Estimates from a network trained on simulations for materials that may not exist (not first-principles results)

WNi2O5 (space group P21/c, #14) / ML-r²SCAN+U / m_e* 4.2 m_0
MnCs2S3Cl12 (space group Pnma, #62) / ML-r²SCAN+rVV10 / m_e* 8.4 m_0
Ce2Ga2O5S2 (space group I4/mmm) / ML-r2SCAN meta-GGA / m_e* 14.4 m_0
C6H18O8P2Zn (space group C2/c, #15) / ML-r²SCAN+rVV10 / m_e* 0.96 m_0
In7TlTe4Se16 (space group I-4, #82) / ML-r²SCAN+rVV10 / m_e* 0.74 m_0
SnCdCu2Te3S (space group Cm, #8) / ML-r²SCAN+rVV10 / m_e* 0.145 m_0
C22H42 (space group P-1, #2) / ML-r2SCAN meta-GGA / m_e* 3.3 m_0
Mg4RbAs2P (space group P4/mmm, #123) / ML-r²SCAN+rVV10 / m_e* 0.36 m_0
Ac2S3 (space group Pnma) / ML-r2SCAN meta-GGA / m_e* 0.50 m_0
RhLaSrO4 (space group P21/c, #14) / ML-r²SCAN+U / m_e* 1.40 m_0
GaHgAsBr2 (space group Fddd, #70) / ML-r²SCAN+rVV10 / m_e* 0.229 m_0
PaCuBaS4 (space group P4/nnc, #126) / ML-r²SCAN+rVV10 / m_e* 5.3 m_0
Tl2MnBr4 (space group P212121, #19) / ML-r²SCAN+rVV10 / m_e* 1.20 m_0
C12H12N4Se7 (space group P21) / ML-r²SCAN+rVV10 / m_e* 4.0 m_0
BaS2O7 (space group P-1, #2) / ML-r2SCAN meta-GGA / m_e* 0.67 m_0
InZrAmLa2O8 (space group P1, #1) / ML-r2SCAN meta-GGA / m_e* 21.2 m_0